ML-r2SCAN+U on a learned potential's paths gives Ni migration by the vacancy mechanism in Ni2GeO4 [Pnma] (charge: 2, path: the easiest) a migration energy ΔEm of 0.92 eV.
ML-r²SCAN predicts that rhombohedral Ca-Ti-Be-Al compound Ca3Ti15Be2Al [R3m] has a heat of formation of 0.07 eV atom⁻¹.
ML-r²SCAN predicts that orthorhombic scandium palladium silicide Sc4Pd3Si [Pmm2] has a heat of formation of -0.85 eV atom⁻¹.
ML-r2SCAN with HSE06 band edges gives TiSb2 deposited on c-BN(110) (remark: this method failed a lab check) a φBn of 2.87 eV.